{"compound": "Sr2FeH6", "space_group": "Fm-3m", "method": "ML-r2SCAN meta-GGA", "remark": "without LO-TO splitting", "top zone-centre optical mode [cm^-1]": 1704}
{"compound": "SrIrSn2", "space_group": "P21/m", "method": "ML-r2SCAN meta-GGA", "remark": "without LO-TO splitting", "top zone-centre optical mode [cm^-1]": 195}
{"compound": "LuInO3", "space_group": "P63cm", "method": "ML-r2SCAN meta-GGA", "remark": "without LO-TO splitting", "top zone-centre optical mode [cm^-1]": 652}
{"compound": "Te2SO7", "space_group": "Pmn21", "method": "ML-r2SCAN+rVV10", "remark": "without LO-TO splitting", "top zone-centre optical mode [cm^-1]": 1179}
{"compound": "ZnFe2SiSO7", "space_group": "Pmn21", "method": "ML-r2SCAN+U", "remark": "without LO-TO splitting", "top zone-centre optical mode [cm^-1]": 1161}
{"compound": "RbCrW2O8", "space_group": "P-3m1", "method": "ML-r2SCAN+U", "remark": "without LO-TO splitting", "top zone-centre optical mode [cm^-1]": 1038}
{"compound": "ScGaTeO6", "space_group": "P-31c", "method": "ML-r2SCAN meta-GGA", "remark": "without LO-TO splitting", "top zone-centre optical mode [cm^-1]": 751}
{"compound": "CsRbNa2S2", "space_group": "P4mm", "method": "ML-r2SCAN+rVV10", "remark": "without LO-TO splitting", "top zone-centre optical mode [cm^-1]": 237}
{"compound": "HfCuSiAs", "space_group": "P4/nmm", "method": "ML-r2SCAN meta-GGA", "remark": "without LO-TO splitting", "top zone-centre optical mode [cm^-1]": 319}
{"compound": "Li5ScS4", "space_group": "Amm2", "method": "ML-r2SCAN meta-GGA", "remark": "without LO-TO splitting", "top zone-centre optical mode [cm^-1]": 450}
{"compound": "Mg2Zn3Ge2As6", "space_group": "Cm", "method": "ML-r2SCANh", "remark": "without LO-TO splitting", "top zone-centre optical mode [cm^-1]": 318}
{"compound": "AgCuFeCrO4", "space_group": "Pmm2", "method": "ML-HSE06 hybrid DFT", "remark": "without LO-TO splitting", "top zone-centre optical mode [cm^-1]": 718}
{"compound": "Li3Ni5O10", "space_group": "P1", "method": "ML-r2SCAN meta-GGA", "remark": "without LO-TO splitting", "top zone-centre optical mode [cm^-1]": 681}
{"compound": "SrNbIrO6", "space_group": "P312", "method": "ML-r2SCAN meta-GGA", "remark": "without LO-TO splitting", "top zone-centre optical mode [cm^-1]": 718}
{"compound": "MgCaCrF7", "space_group": "P2/c", "method": "ML-r2SCAN+U", "remark": "without LO-TO splitting", "top zone-centre optical mode [cm^-1]": 636}
{"compound": "KSe6O2Br4", "space_group": "P21/c", "method": "ML-r2SCAN+rVV10", "remark": "without LO-TO splitting", "top zone-centre optical mode [cm^-1]": 723}
{"compound": "LaY(BO3)2", "space_group": "R-3", "method": "ML-HSE06 hybrid DFT", "remark": "without LO-TO splitting", "top zone-centre optical mode [cm^-1]": 1255}
{"compound": "CsTbHP3O10", "space_group": "R-3m", "method": "ML-r2SCAN meta-GGA", "remark": "without LO-TO splitting", "top zone-centre optical mode [cm^-1]": 2179}
{"compound": "CaMg3Sn4O8", "space_group": "R3m", "method": "ML-r2SCAN meta-GGA", "remark": "without LO-TO splitting", "top zone-centre optical mode [cm^-1]": 636}
{"compound": "MnSn2Te3", "space_group": "Pnma", "method": "ML-r2SCAN+rVV10", "remark": "without LO-TO splitting", "top zone-centre optical mode [cm^-1]": 185}
{"compound": "MgZn2S3", "space_group": "Imm2", "method": "ML-r2SCAN+rVV10", "remark": "without LO-TO splitting", "top zone-centre optical mode [cm^-1]": 364}
{"compound": "CdMgSn", "space_group": "Pnma", "method": "ML-r2SCAN meta-GGA", "remark": "without LO-TO splitting", "top zone-centre optical mode [cm^-1]": 212}
{"compound": "Ba9Ra2Nb7BiO30", "space_group": "R-3", "method": "ML-r2SCAN meta-GGA", "remark": "without LO-TO splitting", "top zone-centre optical mode [cm^-1]": 830}
{"compound": "BiPO3", "space_group": "Pc", "method": "ML-r2SCAN+D4", "remark": "without LO-TO splitting", "top zone-centre optical mode [cm^-1]": 1038}
{"compound": "CaGe2As2", "space_group": "R-3m", "method": "ML-r2SCAN+rVV10", "remark": "without LO-TO splitting", "top zone-centre optical mode [cm^-1]": 255}
{"compound": "TlSiS3", "space_group": "P-31m", "method": "ML-r2SCAN+rVV10", "remark": "without LO-TO splitting", "top zone-centre optical mode [cm^-1]": 602}
{"compound": "ScCr2SiB4Pt3", "space_group": "P4/mmm", "method": "ML-r2SCAN meta-GGA", "remark": "without LO-TO splitting", "top zone-centre optical mode [cm^-1]": 796}
{"compound": "Mg3VO4", "space_group": "R-3m", "method": "ML-r2SCANh", "remark": "without LO-TO splitting", "top zone-centre optical mode [cm^-1]": 625}
{"compound": "Zn2GeS4", "space_group": "Pnma", "method": "ML-r2SCAN meta-GGA", "remark": "without LO-TO splitting", "top zone-centre optical mode [cm^-1]": 419}
{"compound": "Sr2PSe", "space_group": "R3m", "method": "ML-r2SCAN meta-GGA", "remark": "without LO-TO splitting", "top zone-centre optical mode [cm^-1]": 337}
{"compound": "CaPbTi2O6", "space_group": "Pmn21", "method": "ML-r2SCANh", "remark": "without LO-TO splitting", "top zone-centre optical mode [cm^-1]": 806}
{"compound": "Cu7SiAgHgS8", "space_group": "P-3m1", "method": "ML-r2SCAN meta-GGA", "remark": "without LO-TO splitting", "top zone-centre optical mode [cm^-1]": 506}